Machine-learning estimates, not calculations

formula	space group	system	method	remark	result
theta-Al2O3	C2/m	Mg substituting for Al beside an In atom occupying an Al site	estimated HSE06	-	binding energy (attraction positive) for In_Al(0) + Mg_Al(+1) → In_Al–Mg_Al(+1) 0.15 eV
monoclinic ZrO2	-	single H interstitial immediately neighbouring substitutional Na on the Zr site	ML-predicted HSE06	shallow levels aren't counted	transition level above valence band (+1/0) 0.33 eV